Note: every value here is a machine-learned estimate of the named method's result; none was calculated or measured. Some random noise has been added.

The surrogate r2SCAN+rVV10 result for the relaxed work of adhesion of CuAu (101) bonded to Ta$_{2}$C (01-11) with Cl at a dose of 9.6e14 cm^-2 in between (remark: this method has passed no lab check, and failed one on pairs that react) is 0.7 J/m².
According to surrogate r2SCAN+rVV10, the relaxed work of adhesion for NbSi$_{2}$ (11-21) covered first with 0.31 ML of F and then with Au (111) (remark: this method has passed no lab check, and failed one on pairs that react) equals 1.5 J/m².
Based on surrogate r²SCAN, the relaxed separation work (lower of the values for leaving the impurity on the film or on the substrate) for the Au (001)/MoB$_{2}$ (10-14) interface after the addition of 0.22 ML of N (remark: not checked against measurements) is estimated at 1.4 J/m².
We report the surrogate r²SCAN interfacial work of separation (both surfaces relaxed, impurity retained by the one that binds it more strongly) for Au (111) on Nb$_{2}$O$_{5}$ (111) with 13.9 atoms/nm² of Cl where the two meet (remark: not checked against measurements) as 0.2 J/m².
Note that the surrogate r²SCAN work of separation for the Tl (0001)/TaSi$_{2}$ (10-11) interface after the addition of a sheet density of 8.1e14 B atoms per cm² (remark: not checked against measurements) is 0.9 J/m².
